Estimates for ideal, clean interfaces

When Fd-3m LaRu<sub>2</sub>(111) deposited on P-3m1 TiS<sub>2</sub>(0001) is calculated with ML-r²SCAN+rVV10 (remark: this method failed a lab check: work of separation), the work of separation is 2.11 J/m².
When Pm-3m HfIr3(100) on Immm Sr2PdO3(001) is calculated with ML-r²SCAN+rVV10 (remark: this method failed a lab check: work of separation), the work of separation is 1.57 J/m².
When I4/mmm Y<sub>2</sub>BiO<sub>2</sub>(103) deposited on P6<sub>3</sub>/mmc AlTi<sub>4</sub>N<sub>3</sub>(0001) is calculated with ML-r²SCAN+rVV10, the work of separation is 2.67 J/m².
When Sr(001) on LaOBr(001) (matlockite structure) is calculated with ML-r²SCAN+rVV10 (remark: this method failed a lab check: a work of adhesion's change between two substrates), the work of separation is 0.37 J/m².